Machine-learning estimates, not calculations

With estimated r²SCAN+rVV10, we obtain for cubic IrP3(100)/tetragonal Ba2CaWO6(110) a work of separation of 1.3 J/m².
With estimated r²SCAN+rVV10, we obtain for monoclinic TaON(100)/orthorhombic CaTiO3(100) a work of separation of 1.37 J/m².
Calculations on hexagonal AuSn(0001)/hexagonal TaB2(10-11) with estimated r²SCAN+rVV10 yield a work of separation of 2.09 J/m².
With estimated r²SCAN+rVV10, we obtain for P6/mmm NbB2(10-11) on Fd-3m Ti2C(110) a work of separation of 4.15 J/m².
With estimated r²SCAN+rVV10, we obtain for AuCu3-type TmIn3(111)/hexagonal Tb(0001) a work of separation of 2.26 J/m².
Calculations on Fm-3m TbAs(100) on P-3m1 Ta2C(01-11) with estimated r²SCAN+rVV10 yield a work of separation of 2.11 J/m².
Calculations on L12 Ni3Si(110)/cubic LaZn(100) with estimated r²SCAN+rVV10 yield a work of separation of 3.77 J/m².
Calculations on cubic NbO(100)/hexagonal Ho(0001) with estimated r²SCAN+rVV10 yield a work of separation of 3.14 J/m².
Calculations on CsCl-type YbIn(110)/cubic Mo3Ge(100) with estimated r²SCAN+rVV10 yield a work of separation of 2.67 J/m².
With estimated r²SCAN+rVV10, we obtain for cubic LaSn3(100)/tetragonal SnO(001) (remark: this method failed a lab check: work of separation) a work of separation of 0.73 J/m².
Calculations on Pm-3m Ti3AlN(100) on Pm-3m TmMg(100) with estimated r²SCAN+rVV10 yield a work of separation of 2.53 J/m².
With estimated r²SCAN+rVV10, we obtain for rock-salt ThSe(100)/cubic Ag3PO4(100) (remark: this method failed a lab check: work of separation) a work of separation of 2.55 J/m².
Calculations on hexagonal FeSn(0001)/hexagonal Ho(0001) with estimated r²SCAN+rVV10 yield a work of separation of 3.26 J/m².
With estimated r²SCAN+rVV10, we obtain for tetragonal YSi2(101)/cubic HoTe(100) a work of separation of 1.22 J/m².
With estimated r²SCAN+rVV10, we obtain for tetragonal V3B2(201)/β-ThCl4(101) (remark: this method failed a lab check: work of separation) a work of separation of 1.18 J/m².
With estimated r²SCAN+rVV10, we obtain for P63/mmc Be(0001) on Pbca ZnSb(010) (remark: this method failed a lab check: work of separation) a work of separation of 1.39 J/m².